K2Zn4GaB3O6F8 (R32); ML-DD-RSH-CAM; predicted band gap E_g: 8.26 eV
monoclinic Ce2 Rb2 Sc1 Se6 (C2/m, #12); ML-HSE06; predicted band gap E_g: 0.10 eV
Ni(PO4)2 (R3); ML-HSE06; predicted band gap E_g: 1.71 eV
rhombohedral Al1 Bi1 Ca3 O6 (R-3c, #167); ML-HSE06; predicted band gap E_g: 3.31 eV
Na15CuPt8H16F64 (C2); ML-HSE06; predicted band gap E_g: 2.99 eV
Au2Te3S (P-6m2); ML-HSE06; predicted band gap E_g: 0.00 eV
rhombohedral Co3 In2 Te6 (R3, #146); ML-DD-RSH-CAM with spin-orbit coupling; predicted band gap E_g: 1.08 eV
monoclinic As1 Ca1 Pb1 S7 Sm2 (P2_1/c, #14); ML-DD-r2SCANH with spin-orbit coupling (remark: 4f levels left out); predicted band gap E_g: 1.50 eV
monoclinic H10 N4 O14 S2 (P2_1/c, #14); ML-HSE06; predicted band gap E_g: 4.83 eV
triclinic O2 Rb1 Tl1 (P-1, #2); ML-G0W0 with spin-orbit coupling; predicted band gap E_g: 2.38 eV
triclinic F5 H2 O7 Y7 (P-1, #2); ML-HSE06; predicted band gap E_g: 5.40 eV
trigonal Al1 N4 Sc1 Ti1 Zn1 (P3m1, #156); ML-HSE06; predicted band gap E_g: 1.86 eV
orthorhombic Bi1 O3 Y1 (Pnma, #62); ML-GW (G0W0@r2SCAN); predicted band gap E_g: 4.34 eV
AgBF4 (Cmcm); ML-HSE06; predicted band gap E_g: 5.06 eV
Rb3As2Br6Cl3 (P-3m1); ML-HSE06; predicted band gap E_g: 2.54 eV
Li3ScI6 (C2); ML-HSE06; predicted band gap E_g: 3.38 eV
orthorhombic Ni1 S4 Ti1 V1 (Imma, #74); ML-HSE06; predicted band gap E_g: 0.00 eV
hexagonal Br6 O1 Sr4 (P6_3mc, #186); ML-HSE06; predicted band gap E_g: 5.60 eV
C3H8N4O2S (P21/c); ML-HSE06; predicted band gap E_g: 4.83 eV
Ba4Te3Br (I4/mmm); ML-HSE06; predicted band gap E_g: 0.00 eV
Cs10AsNO8Cl4 (Imm2); ML-HSEsol; predicted band gap E_g: 3.55 eV
monoclinic Fe1 O48 P16 Sn4 Zn3 (P2, #3); ML-HSE06; predicted band gap E_g: 3.76 eV
monoclinic Be1 F1 O4 P1 Sr1 (P2_1/c, #14); ML-GW (G0W0@r2SCAN); predicted band gap E_g: 9.79 eV
Mg4Se3S (Cmmm); ML-HSE06; predicted band gap E_g: 2.91 eV